Estimates for ideal, clean interfaces

Task: estimate the surrogate r2SCAN+rVV10 result for Al(111) on V<sub>2</sub>C(110) (ζ-Fe2N type) (remark: this method has passed no lab check, and failed one on pairs that react).
Answer: interfacial cleavage energy 3.86 J m⁻²